Rough figures, taken from calculations and perturbed at random.

When V_W-mediated Ge_W diffusion in W (wolfram) is treated with approximate r2SCAN, the vacancy formation energy is about 3.59 eV.
Approximate r2SCAN vacancy formation energy for V_Ag-mediated Pt_Ag diffusion in Ag (elemental silver): about 1.01 eV.
In the case of V_Al-mediated Cr_Al diffusion in Al (aluminium) (remark: The lowest form has the vacancy as far from the guest as the definition allows, so they may repel, and be kept together only by the definition), the vacancy formation energy from approximate r2SCAN is about 0.13 eV.
Q: What is the approximate r2SCAN vacancy formation energy for Pd migration by the vacancy mechanism in Ir (Fm-3m, fcc, on Ir's site, paired with a vacancy of Ir)? A: 1.8 eV.
Using approximate r2SCAN, we find that the vacancy formation energy for V_W-mediated Ag_W diffusion in W (wolfram) is about 3.4 eV.
